CuPd(110)/BaF<sub>2</sub>(110) interface by ML-r2SCAN+rVV10 with HSE06 band edges => Schottky barrier height for electrons 4.18 eV
Ti<sub>6</sub>Co<sub>7</sub> in R-3m by ML-r2SCAN => estimated energy band gap 0.00 eV
GaAs(001) with a CoGa overlayer by ML-r2SCAN => specific interface energy γ<sub>i</sub> 0.97 J/m2
ErHfN<sub>2</sub> in P6<sub>3</sub>/mmc, neutral nitrogen vacancy (V<sub>N</sub>), nitrogen chemical potential at its upper limit by ML-r2SCAN => formation enthalpy 4.22 eV
Tl<sub>2</sub>PdP<sub>2</sub>O<sub>7</sub> in C2/c by ML-r2SCAN => ε<sub>∞</sub> 3.54
amorphous As<sub>44</sub>S<sub>56</sub> by ML-r2SCAN+rVV10 (remark: a learned potential made the glass) => E<sub>form</sub> -0.06 eV atom⁻¹
β-Al<sub>1.25</sub>In<sub>0.5</sub>Ga<sub>0.25</sub>O<sub>3</sub>–β-(Al<sub>0.75</sub>In<sub>0.25</sub>)<sub>2</sub>O<sub>3</sub> heterointerface, (001) orientation, at the in-plane lattice constant of β-In<sub>2</sub>O<sub>3</sub> by an ML model of a dielectric-dependent hybrid + SOC (remark: this method failed a lab check) => valence band lineup (β-Al<sub>1.25</sub>In<sub>0.5</sub>Ga<sub>0.25</sub>O<sub>3</sub> measured from β-Al<sub>1.5</sub>In<sub>0.5</sub>O<sub>3</sub>) 0.15 eV
C<sub>16</sub>H<sub>36</sub>Ag<sub>2</sub>In<sub>8</sub>O<sub>8</sub> in P-1 by ML-r2SCAN+rVV10 => hole mass 5.0 m₀
ZrV<sub>2</sub>Co<sub>3</sub>O<sub>10</sub> in R3m by ML-r2SCAN+U and HSE06 => static k value 13.7
amorphous Y36Zr33Ge31 oxide by ML-r2SCAN+rVV10 (remark: a learned potential made the glass) => mass density ρ<sub>m</sub> 5.08 g/cc
BiScO<sub>3</sub>–LaAlO<sub>3</sub> heterointerface, (001) orientation, at the in-plane lattice constant of LaYO<sub>3</sub> by an ML model of a dielectric-dependent hybrid + SOC (remark: this method failed a lab check) => valence band lineup (BiScO<sub>3</sub> measured from LaAlO<sub>3</sub>) 0.47 eV
UCe$_3$Cs$_4$S$_{12}$ in Im-3m, no. 229 by ML-r2SCAN+rVV10 => estimated energy band gap 0.51 eV
Y<sub>6</sub>Pd<sub>2</sub>Ga in Immm by ML-r2SCAN => ΔH<sub>f</sub> -0.57 eV atom⁻¹
amorphous Te89Cu11 oxide by ML-r2SCAN (remark: a learned potential made the glass) => static dielectric constant 22.8
InNb<sub>2</sub>Te<sub>4</sub> in Pm by ML-r2SCAN => estimated energy band gap 0.00 eV
amorphous Si<sub>0.74</sub>Sc<sub>0.26</sub>O<sub>x</sub>N<sub>y</sub> (N/(N+O) = 0.13) by an ML model of a learned potential => ρ<sub>mass</sub> 2.66 g/cc
HfCo<sub>5</sub> in F-43m by ML-r2SCAN, quasi-harmonic to first order => average linear CTE at 300 K (r2SCAN) 10.9 10⁻⁶/K
ZrGe<sub>2</sub>O<sub>6</sub> in C2/c by ML-r2SCAN => hole mass 3.8 m₀
InGaAs (31.25% In)–Al<sub>0.125</sub>Ga<sub>0.875</sub>As<sub>0.5</sub>P<sub>0.5</sub> heterointerface, (001) orientation, at the in-plane lattice constant of GaAs by ML-HSE06 + SOC (remark: this method failed a lab check) => valence band lineup (In<sub>0.3125</sub>Ga<sub>0.6875</sub>As measured from Al<sub>0.125</sub>Ga<sub>0.875</sub>As<sub>0.5</sub>P<sub>0.5</sub>) 0.35 eV
Cu<sub>3</sub>Mn/amorphous SiO<sub>2</sub> interface by ML-r2SCAN (remark: a learned potential made the glass; this method failed a lab check) => gate electrode EWF 4.08 eV
amorphous Al<sub>19</sub>As<sub>24</sub>Te<sub>57</sub> by ML-r2SCAN+rVV10 (remark: a learned potential made the glass) => mass density ρ<sub>m</sub> 5.02 g/cc
TaS<sub>2</sub>(0001) on top of AlF<sub>3</sub>(10-11) by ML-r2SCAN+rVV10 (remark: this method failed a lab check) => W<sub>sep</sub> 0.16 J/m2
LaBO3 in Pnma by ML-r2SCAN+rVV10 => ΔH<sub>f</sub> -3.39 eV atom⁻¹
CrO<sub>2</sub>(110)/Ba<sub>2</sub>In<sub>2</sub>O<sub>5</sub>(100) by ML-r2SCAN+rVV10 with HSE06 band edges (remark: this method failed a lab check) => Schottky barrier height for electrons 1.67 eV
PdSe<sub>2</sub> monolayer supported on Pd(110) by ML-r2SCAN+rVV10 => unrelaxed work of adhesion 1.90 J/m2
A-type thulium monosilicate, chlorine at an interstitial site (Cl<sub>i</sub>) by an ML model of the study of a defect (r2SCAN, against HSE06's band edges) (remark: further charges may be stable) => defect formation energy at mid-gap under the most favorable growth conditions 2.98 eV
RaNi(SO4)2 in C2/m by ML-r2SCAN+U and HSE06 => static k value 7.7
CsNb2BrO6 in P-1 by ML-r2SCAN => hole mass 5.6 m₀
(110) melilite-type Ba<sub>2</sub>CdGe<sub>2</sub>O<sub>7</sub> surface, from the bulk band edges by ML-HSE06 => IP 6.76 eV
hexagonal Co(0001)/GaP(110) by ML-r2SCAN+rVV10 with HSE06 band edges (remark: this method failed a lab check) => Schottky barrier height for electrons 1.01 eV
K3GaBi2Te6 in P4mm by ML-HSE06+D3 => estimated energy band gap 0.92 eV
amorphous Mg50B44W6 oxide by ML-r2SCAN+rVV10 (remark: a learned potential made the glass) => mass density ρ<sub>m</sub> 3.17 g/cc